Surrogate-model predictions

ML-estimated r2SCAN+rVV10 run on Zr(0001) [P63/mmc] on a Ba3P2O8(0001) [R-3m] substrate (remark: this method failed a lab check: work of separation) finished: work of separation = 0.76 J/m²
ML-estimated r2SCAN+rVV10 run on Fm-3m LaSb(100) on Cmce BaB2Se6(001) (remark: this method failed a lab check: work of separation) finished: work of separation = 0.48 J/m²
ML-estimated r2SCAN+rVV10 run on Fm-3m Pb(100) on Im-3m Li(100) finished: work of separation = 1.44 J/m²
ML-estimated r2SCAN+rVV10 run on Ag2ZnSiS4(010) [Pc] on a SrIn2O4(101) [Pnma] substrate finished: work of separation = 0.55 J/m²
ML-estimated r2SCAN+rVV10 run on LuPd(100) [Pm-3m] on a GaO2H(100) [Pnma] substrate (remark: this method failed a lab check: work of separation) finished: work of separation = 2.3 J/m²
ML-estimated r2SCAN+rVV10 run on Fm-3m HfN(100) on I4/mmm WSi2(001) finished: work of separation = 3.07 J/m²
ML-estimated r2SCAN+rVV10 run on Si3Ge(110) [P-4m2] [diamond structure (100)] on a Bi2MoO6(110) [Pca21] substrate finished: work of separation = 1.25 J/m²
ML-estimated r2SCAN+rVV10 run on MgCN2(01-12) [R-3m] on a Ba4As2O(001) [I4/mmm] substrate finished: work of separation = 0.56 J/m²
ML-estimated r2SCAN+rVV10 run on Pmc21 AlInN2(100) [wurtzite (11-20)] on Pnma CaZrO3(001) finished: work of separation = 2.26 J/m²
ML-estimated r2SCAN+rVV10 run on Ir(111) [Fm-3m] on a Hf3Ge2(100) [P4/mbm] substrate finished: work of separation = 4.77 J/m²
ML-estimated r2SCAN+rVV10 run on Cmcm TiSi2(010) on R-3m BaGeF6(11-20) (remark: this method failed a lab check: work of separation) finished: work of separation = 0.93 J/m²
ML-estimated r2SCAN+rVV10 run on HfSiS(001) [P4/nmm] on a Nb3B4(001) [Immm] substrate finished: work of separation = 2.32 J/m²
ML-estimated r2SCAN+rVV10 run on NbIr3(100) [Pm-3m] on a Cu6Sn5(001) [C2/c] substrate finished: work of separation = 3.86 J/m²
ML-estimated r2SCAN+rVV10 run on Zr2Si(211) [I4/mcm] on a NdOBr(001) [P4/nmm] substrate (remark: this method failed a lab check: work of separation) finished: work of separation = 0.52 J/m²
ML-estimated r2SCAN+rVV10 run on InTe(111) [Fm-3m] on a TaC(100) [Fm-3m] substrate finished: work of separation = 0.96 J/m²
ML-estimated r2SCAN+rVV10 run on Nb2AlC(10-10) [P63/mmc] on a BaSe(100) [Fm-3m] substrate (remark: this method failed a lab check: work of separation) finished: work of separation = 0.96 J/m²
ML-estimated r2SCAN+rVV10 run on MgCu2(110) [Fd-3m] on a TaNi3(001) [Pmmn] substrate finished: work of separation = 3.4 J/m²
ML-estimated r2SCAN+rVV10 run on N-terminated Ti3AlN(111)–Cr(110) interface (remark: this method has passed no lab check, and failed one on pairs that react) finished: work of separation = 4.13 J/m²
ML-estimated r2SCAN+rVV10 run on LiTl(110) [Pm-3m] on a CuInSe2(101) [I-42d] substrate (remark: this method failed a lab check: work of separation) finished: work of separation = 1.09 J/m²
ML-estimated r2SCAN+rVV10 run on R-3m CuGaO2(01-12) on Fm-3m PbSe(110) finished: work of separation = 0.81 J/m²
ML-estimated r2SCAN+rVV10 run on TbZn(111) [Pm-3m] on a Cu(100) [Fm-3m] substrate finished: work of separation = 2.73 J/m²
ML-estimated r2SCAN+rVV10 run on Pt3Ge(112) [I4/mcm] on a CaTiO3(001) [Pnma] substrate (remark: this method failed a lab check: work of separation) finished: work of separation = 1.29 J/m²
ML-estimated r2SCAN+rVV10 run on C2/m CuAl(11-2) on C2/m TiO(20-1) finished: work of separation = 2.11 J/m²
ML-estimated r2SCAN+rVV10 run on Bi4Si3O12(100) [I-43d] on a NaI(100) [Fm-3m] substrate finished: work of separation = 0.38 J/m²